## Ca5Hf2Mg5Zr3O20 (P3m1), at 300 K
ML-DFT (r2SCAN) results
isotopically pure lattice thermal conductivity: 4.6 W/m·K

## Ge (P63/mmc), dilute Ru solute
ML-r²SCAN+rVV10 results
solution energy relative to the elemental solute: 1.23 eV

## glassy W-Si-O-N (cation ratio W:Si = 52:48, N/(N+O) = 0.32)
ML-r²SCAN with HSE06's shift results
remark: a learned potential made the glass; this method failed a lab check
estimated Tauc bandgap Eg: 3.41 eV

## BaCa7Ti6Co3 (P4mm, No. 99)
ML-PBEsol with spin–orbit coupling results
electron-phonon resistivity at 300 K: 61 μΩ-cm